Predictions of a model fitted to DFT for known or invented materials:

TiS on ZnSe(110); ML-r2SCAN meta-GGA; interfacial energy 0.5 J/m2
amorphous Fe58B22Ti11W9; ML-r2SCAN meta-GGA (remark: a learned potential made the glass; the modulus is about 15% above a fully relaxed glass's); tensile modulus 175 GPa
K3Pd2Nb3O13 (space group P-62m); ML-r2SCAN meta-GGA; hole mass 4 m₀
Zr3Sn on a-SiO2; ML-r2SCAN meta-GGA (remark: a learned potential made the glass); work of adhesion W_ad for rigid separation 1.3 J/m2
ordered Cu3Ta0.5Nb0.5Se4 (space group F-43m), substitutional Ni impurity at the Cu site; ML-HSE06 hybrid DFT (remark: further charges may be stable); (0/+) thermodynamic transition level above the valence band edge 0.4 eV
Y3Hf9B3Mo6N11 (space group Pm-3m); ML-r2SCAN meta-GGA; bare plasma frequency ω_pl 3.4 eV
film of VNi2Ga on AlN(0001); ML-r2SCAN meta-GGA; interfacial energy 2.2 J/m2
N30H30O4 (space group P-1); ML-r²SCAN+rVV10; hole mass 14 m₀
Sr3Al8 (space group I4/mmm); ML-r2SCAN meta-GGA; shear modulus G 34 GPa
Si26H38Ge2N4 (space group P-1); ML-HSE06 hybrid DFT; estimated energy band gap 2.6 eV
Sc2SiSb (space group Cmcm), (010) slab; ML-r2SCAN meta-GGA; electron work function 4.6 eV
ordered Cd0.8Mg0.2Te (space group I-4); ML-GW (G₀W₀@HSE06); estimated energy band gap 2.4 eV
monolayer TiS3 on Rh(111); ML-r²SCAN+rVV10; work of adhesion W_adh for rigid separation 2.4 J/m2
ordered Mg4Al0.5Ga0.5Pb (space group Immm); ML-r2SCAN meta-GGA; formation energy from the elements -0.1 eV/atom
ZrMgRh2IrIn (space group Cm); ML-r2SCAN meta-GGA; formation energy from the elements -0.7 eV/atom
amorphous As77Al13P10 oxide; ML-r2SCAN meta-GGA (remark: a learned potential made the glass); total dielectric constant (electronic + ionic) 8
Cs2NaLiSe2 (space group Ibam); ML-r2SCAN meta-GGA; lattice contribution to the thermal conductivity at 300 K (directional average, single isotope per element, r2SCAN + BTE) 1.1 W/(m K)
amorphous Bi49Pb38Ta13 oxide; ML-r²SCAN+rVV10 (remark: a learned potential made the glass); dens. 8.3 g cm⁻³
cubic LaNi2(111)/orthorhombic BaAu2P4(001); ML-r²SCAN+rVV10 (remark: this method failed a lab check); separation work 2.8 J/m2
tetragonal V5Si3(110) on top of tetragonal Cu2CdGeSe4(001); ML-r²SCAN+rVV10 with HSE06 band edges (remark: this method failed a lab check); E_c − E_F at the interface 0.3 eV
β-nickel hydride, (101) slab; ML-r2SCAN meta-GGA; electron work function 4.9 eV
amorphous Hf41N27Si25Y7 oxide; ML-r²SCAN with HSE06's shift (remark: a learned potential made the glass; this method failed a lab check); estimated E_Tauc 4.5 eV
KTbTe2 (space group R-3m); ML-GW (G₀W₀@r²SCAN) (remark: 4f levels left out); estimated energy band gap 2.6 eV
Ag(110)/ML GaTe contact; ML-r²SCAN+rVV10; work of adhesion W_adh for rigid separation 0.6 J/m2